Crystal; Symmetry; System; Functional; Remark; Ionization potential (IP) [eV]
Sr4SmScMn2SbO13; I-4m2; (001) surface, from the bulk band edges; ML-hybrid DFT (HSE06); 4f levels left out; 4.38
Li3LaSe3(010) slab; Imm2, no. 44; from the bulk band edges; ML-hybrid DFT (HSE06); -; 5.64
RbMgP(103) slab; P4/nmm, no. 129; from the bulk band edges; ML-hybrid DFT (HSE06); -; 3.32
La2AsS2; C2/m; (11-1) surface, from the bulk band edges; ML-hybrid DFT (HSE06); -; 4.54
Cu3PSe4; I-42m; (001) surface, from the bulk band edges; ML-DFT (r2SCAN); -; 4.65
Er(OH)3; P63/m; (11-20) surface, from the bulk band edges; ML-hybrid DFT (HSE06); 4f levels left out; 6.49
CaAl2O4(10-11) slab; P6322, no. 182; from the bulk band edges; ML-hybrid DFT (HSE06); -; 7.53
Ni2TiO4; Fd-3m; (100) surface, from the bulk band edges; ML-r²SCAN+U; -; 7.15
Ag2SnTeS2; Imm2; (010) surface, from the bulk band edges; ML-r²SCAN+rVV10; -; 5.37
YZnSbO; P4/nmm; (111) surface, from the bulk band edges; ML-DFT (r2SCAN); -; 3.86
TlCl2; I41/a; (101) surface, from the bulk band edges; ML-r²SCAN+rVV10; -; 7.14
Sr2TiO4(10-1) slab; P21/c, no. 14; from the bulk band edges; ML-hybrid DFT (HSE06); -; 6.67
Mg2GeAt4(101) slab; Pnma, no. 62; from the bulk band edges; ML-hybrid DFT (HSE06); -; 5.41
SrY2SnO6(11-1) slab; P21/c, no. 14; from the bulk band edges; ML-DFT (r2SCAN); -; 5.43
CuAuCrO5(001) slab; C2/m, no. 12; from the bulk band edges; ML-hybrid DFT (HSE06); -; 7.39
Sn3GeTe4; R3m; (11-20) surface, from the bulk band edges; ML-hybrid DFT (HSE06); -; 4.19